# Properties predicted by machine learning for materials that may not exist (not calculations)

* CaSnO3/Pb0.5Sr0.5HfO3 heterojunction, pseudomorphic on YSc0.25In0.75O3(001): an ML model of a dielectric-dependent hybrid+SOC (remark: this method failed a lab check) hole barrier from the first layer into the second -1.56 eV